Note: every value here is a machine-learned estimate of the named method's result; none was calculated or measured. Some random noise has been added.

For the relaxed film-substrate work of separation of CuAu(101) on B-ended aluminium diboride-type NbB2(0001) with an amount of Mn equivalent to 3/4 ML where the two meet (remark: not checked against measurements), ML-estimated r2SCAN yields about 2.5 J/m².
With the ML-estimated HSE06 functional, the binding energy (energy released when two neutral defects form a neutral pair) for the Re_Sn substitutional defect and a single Co interstitial in adjacent positions in the SnO (P4/nmm) lattice works out to 2.1 eV.
Density functional theory with ML-estimated HSE06 puts the neutral-state binding energy for an extra F atom between lattice sites paired with Sb at a site normally held by O at nearest-neighbour distance in litharge-type SnO at about 0.0 eV.
For Hf-ended SrHfO3(101) (orthorhombic perovskite structure) coated with In(101), with B at 0.57 monolayer coverage at the boundary (remark: this method failed a lab check: a work of adhesion's change between two substrates), ML-estimated r2SCAN+rVV10 gives the relaxed work of separation (impurity left on the energetically preferred surface) as 1.0 J/m².
For reference, the ML-estimated r2SCAN segregation energy (energy change on moving the dopant from inside the semiconductor to its most stable interface site) for As on a host lattice site where Yb meets SiGe(110) (remark: an idealized interface) is about -1.3 eV.
With the ML-estimated r2SCAN functional, the film-substrate work of separation (including relaxation, with the impurity remaining on the surface where it is more stable) for TaN-ended tungsten carbide-type TaN(10-11) covered first with 6.5 atoms of Mn per square nanometre and then with K(110) (remark: not checked against measurements) works out to about 1.02 J/m2.
Within ML-estimated r2SCAN, the best-site segregation energy for an interstitial Sc atom at the boundary between Si(001) and a film of ZrGe2 (remark: an idealized interface) comes to -2.20 eV.
Property: pair stabilization energy (energy saved by combining two neutral defects into a neutral complex); system: a single Bi atom replacing Hf with one Ba atom in place of a host Hf atom as its nearest neighbour in HfZrO4; ML-estimated HSE06 value: 3.97 eV.
Entry for the nearest-neighbour configuration of a single O vacancy and one Ga atom in place of a host Sc atom in bixbyite Sc2O3: ML-estimated HSE06 complex binding energy (sum of the two neutral formation energies minus that of the neutral pair) = about 0.5 eV.
